La5Si4 [Cmce]; ML-DFT (r2SCAN); shear elastic modulus: 27.1 GPa
HgNb<sub>6</sub>Se<sub>8</sub> [P-3, trigonal]; ML-r²SCAN+rVV10; shear elastic modulus: 52 GPa